# Machine-learning estimates for known or invented materials (not simulated directly)

When GaSb/In0.875Al0.125As on AlAs0.0625Sb0.9375(001) is calculated with ML-HSE06+SOC (remark: this method failed a lab check), the barrier height for holes going from GaSb to In0.875Al0.125As is 0.58 eV.

When GaAs0.5Sb0.5/In0.625Ga0.375P on GaAs(001) is calculated with ML-HSE06+SOC (remark: this method failed a lab check), the barrier height for electrons going from GaAs0.5Sb0.5 to In0.625Ga0.375P is -0.15 eV.

We ran ML-r2SCAN+rVV10 with HSE06 band edges on the gadolinium orthogallate (001)/RuGe (100) interface (remark: 4f levels left out) and found that its barrier height for holes going from GdGaO3 to RuGe is -3.18 eV.

We ran ML-r²SCAN on tetragonal MgPd46Sn3TbY12 (space group P4/mmm, no. 123) and found that its plasma frequency is 3.28 eV.

When the hexagonal PbPdZr(11-21) surface (space group P-62m, no. 189) is calculated with ML-r²SCAN, the surface formation energy is 1.08 J/m².

When amorphous Hf47La46Mo7 oxide is calculated with ML-r2SCAN+rVV10 (remark: a learned potential made the glass), the E is 101 GPa.

We ran ML-r²SCAN on W2NiCu (space group Pbcm) and found that its bulk modulus B is 264 GPa.

When Ba3P2F4 (space group C222) is calculated with ML-r²SCAN, the m_h* is 1.35 mₑ.